Estimates for ideal, clean interfaces

P-43m Cu3VS4(100) on Fd-3m C(100) was studied in ML-estimated r2SCAN+rVV10, where its work of interfacial separation equals 1.82 J/m^2.
cubic Mo3Ga(100) deposited on cubic Y2Ti2O7(110) was studied in ML-estimated r2SCAN+rVV10 (remark: this method failed a lab check: work of separation), where its work of interfacial separation equals 1.74 J/m^2.
Pm-3m RuAl(111) on Cmcm HfSi2(001) was studied in ML-estimated r2SCAN+rVV10, where its work of interfacial separation equals 4.88 J/m^2.
Within ML-estimated r2SCAN+rVV10, orthorhombic VB(001) deposited on FeB-type TiB(001) is found to have a work of interfacial separation of 4.87 J/m^2.
cubic NbO(100) deposited on hexagonal Zr(10-10) was studied in ML-estimated r2SCAN+rVV10, where its work of interfacial separation equals 3.4 J/m^2.
Fm-3m PaAs(100) on Fm-3m Co2FeAl(110) was studied in ML-estimated r2SCAN+rVV10, where its work of interfacial separation equals 3.27 J/m^2.
4H-CdBr2(0001) deposited on cubic Rb2PbCl6(111) was studied in ML-estimated r2SCAN+rVV10, where its work of interfacial separation equals 0.19 J/m^2.
Within ML-estimated r2SCAN+rVV10, Y(0001)/MgTiO3(10−14) (remark: this method failed a lab check: a work of adhesion's change between two substrates) is found to have a work of separation (WoS) of 1.93 J/m^2.
Within ML-estimated r2SCAN+rVV10, I41/amd YSi2(103) on Pm-3m HoRh(100) is found to have a work of interfacial separation of 3.84 J/m^2.
trigonal Ta2C(0001) deposited on hexagonal MnSb(10-10) was studied in ML-estimated r2SCAN+rVV10, where its work of interfacial separation equals 3.03 J/m^2.
trigonal PtSe2(0001) deposited on cubic YB6(111) was studied in ML-estimated r2SCAN+rVV10, where its work of interfacial separation equals 0.69 J/m^2.
Cmcm Sr3Sn2O7(100) on I4mm Pb2ZrTiO6(110) [perovskite (100)] was studied in ML-estimated r2SCAN+rVV10, where its work of interfacial separation equals 2.83 J/m^2.
Within ML-estimated r2SCAN+rVV10, tetragonal BaCu2O2(100) deposited on M'-type GdTaO4(001) is found to have a work of interfacial separation of 1.24 J/m^2.
TaN(11-20) (P-62m) deposited on tetragonal Ni3P(110) was studied in ML-estimated r2SCAN+rVV10, where its work of interfacial separation equals 2.22 J/m^2.
Within ML-estimated r2SCAN+rVV10, cubic YP(100) deposited on FeB-type TiB(210) is found to have a work of interfacial separation of 2.19 J/m^2.
Al(001)/NiSi2(111) was studied in ML-estimated r2SCAN+rVV10 (remark: this method has passed no lab check, and failed one on pairs that react), where its work of separation (WoS) equals 1.95 J/m^2.
Pm-3m ScPt3(100) on Fm-3m KCl(100) was studied in ML-estimated r2SCAN+rVV10 (remark: this method failed a lab check: work of separation), where its work of interfacial separation equals 0.49 J/m^2.
Pm-3m TiRe(111) on Pnma Sn2S3(001) was studied in ML-estimated r2SCAN+rVV10 (remark: this method failed a lab check: work of separation), where its work of interfacial separation equals 3.07 J/m^2.
cubic LaNi2(100) deposited on α-B6O(01-12) was studied in ML-estimated r2SCAN+rVV10 (remark: this method failed a lab check: work of separation), where its work of interfacial separation equals 3.84 J/m^2.
Within ML-estimated r2SCAN+rVV10, NiAl(110)/Si-terminated V3Si(111) (remark: this method has passed no lab check, and failed one on pairs that react) is found to have a work of separation (WoS) of 3.33 J/m^2.
Within ML-estimated r2SCAN+rVV10, cubic TaN(100) deposited on tetragonal Sr4As2O(001) (remark: this method failed a lab check: work of separation) is found to have a work of interfacial separation of 0.88 J/m^2.
Within ML-estimated r2SCAN+rVV10, hexagonal TiB2(10-11) deposited on hexagonal VB2(10-11) is found to have a work of interfacial separation of 6.21 J/m^2.
Within ML-estimated r2SCAN+rVV10, tetragonal Sn(100) deposited on tetragonal AgAlS2(103) (remark: this method failed a lab check: work of separation) is found to have a work of interfacial separation of 0.63 J/m^2.
Within ML-estimated r2SCAN+rVV10, I4/mmm In(101) on C2/m MgV2O6(001) (remark: this method failed a lab check: work of separation) is found to have a work of interfacial separation of 0.39 J/m^2.